BaZrV2O8 (space group C2/m) by ML-DFT-r2SCAN => me* along c 2.8 mₑ
C16H15PO3S (space group P-1) by ML-r²SCAN+rVV10 => density of states effective mass for electrons 7 mₑ